Estimates for ideal, clean interfaces

crystal & method & remark & work of separation [J/m²] \\
\hline
hexagonal Mg(0001) on top of cubic GaAs(111)B & ML-r²SCAN+rVV10 & this method failed a lab check: work of separation & 1.3 \\
tetragonal Si3Ge(210) [diamond structure (310)] on top of orthorhombic Sr2Sn(001) & ML-r²SCAN+rVV10 & - & 1.8 \\
Cmcm CrB(010) on P-3m1 HfTe2(0001) & ML-r²SCAN+rVV10 & - & 1.5 \\
Pm-3m SmRh(110) on Fm-3m Cu(111) & ML-r²SCAN+rVV10 & - & 2.9 \\